Machine-learning estimates, not calculations

[estimated r2SCAN+rVV10] Pm-3m TbHg(111) on R-3c Ti2O3(0001): work of separation = 3.08 J/m2
[estimated r2SCAN+rVV10] hexagonal YB2(10-11)/cubic Ca3BiN(110) interface (remark: this method failed a lab check: work of separation): work of separation = 1.1 J/m2
[estimated r2SCAN+rVV10] cubic TiC(100)/cubic LiZn(111) interface: work of separation = 1.63 J/m2
[estimated r2SCAN+rVV10] Pmmn TaNi3(001) on Pnma Ru2Si(001): work of separation = 5.15 J/m2
[estimated r2SCAN+rVV10] F-43m AlP(111)A on F-43m ZnS(111)A: work of separation = 1.25 J/m2
[estimated r2SCAN+rVV10] hexagonal Mg(10-11)/tetragonal Ta2Se(001) interface: work of separation = 0.59 J/m2
[estimated r2SCAN+rVV10] Pnma PtSi(100) on Pm-3m HoMg(100): work of separation = 3.84 J/m2
[estimated r2SCAN+rVV10] AlB2-type YSi2(10-10)/trigonal SrMg2Bi2(0001) interface (remark: this method failed a lab check: work of separation): work of separation = 0.77 J/m2